# Output of a DFT surrogate for possibly hypothetical materials (not calculations)

formula	space group	functional	vib. free energy (100 K) [meV per atom]
F2I4Sc	Pca21	ML-r2SCAN+rVV10	18